TiMn2C2 in P-1 by ML-r2SCAN → modulus of the electron spin polarization P(EF) 10 %
Th4MnC3 in Amm2 by ML-r2SCAN → modulus of the electron spin polarization P(EF) 0 %
Sr3Fe8HgN2 in R3c by ML-r2SCAN → modulus of the electron spin polarization P(EF) 16 %
Zn8NiPd7Ru16 in P4/mmm by ML-r2SCAN+rVV10 → modulus of the electron spin polarization P(EF) 2 %
Sr6NbRu in Pnma by ML-r2SCAN → modulus of the electron spin polarization P(EF) 3 %
MnCoB2 in Pmc21 by ML-r2SCAN → modulus of the electron spin polarization P(EF) 31 %
W3Fe2Si3 in R3m by ML-r2SCAN → modulus of the electron spin polarization P(EF) 1 %
Ag3Fe8O10F4 in P4mm by ML-r2SCAN → modulus of the electron spin polarization P(EF) 1 %